ML-r²SCAN + SOC predicts that Ag6SeOCl2 [#1] has a band gap E_g including spin-orbit coupling (r2SCAN) of 0.6 eV.
ML-r²SCAN shifted to the HSE06 gap predicts that LuYO3 [#167] has a photon energy hν at the 1 per micron onset of direct absorption of 5.8 eV.
ML-r²SCAN+U gives W2Gd2O7 [#88] an electron density-of-states effective mass of 1.6 m_e.
ML-r²SCAN+U+rVV10 shifted to the HSE06 gap gives K2NaVCl6 [Fm-3m] a photon energy hν at the 1 per micron onset of direct absorption of 3.3 eV.
ML-r²SCAN+rVV10 gives Fr5AgSb2 [R-3m] a m_e*[001] of 0.19 m_e.
ML-r2SCAN predicts that CaMg4In2 [P42/mnm] has a second-order elastic constant C12 of 30 GPa.
ML-r2SCAN predicts that Sr2PN3 [#64] (T = 300 K) has a percentage of lattice thermal conductivity from wave-like tunnelling of 4.
ML-r²SCAN+rVV10 and r²SCAN predicts that TlSbSe2 [Cc] has a mean energy of the longitudinal polar phonons of 16 meV.